Approximate values from a learned model for materials that may not exist (not calculations)

With ML-r²SCAN, we obtain for amorphous K61B36Si3 oxide (remark: a learned potential made the glass) a dielectric constant κ (static) of 7.3.
Calculations on the Sr₀.₅Pb₀.₅Hf₀.₅Ge₀.₅O₃/Sr₀.₅Ca₀.₅Sn₀.₂₅Ti₀.₇₅O₃ heterojunction on a (001) SrTiO₃ substrate with an ML model of a dielectric-dependent hybrid + SOC (remark: this method failed a lab check) yield a valence band offset of the first layer with respect to the second layer of 0.9 eV.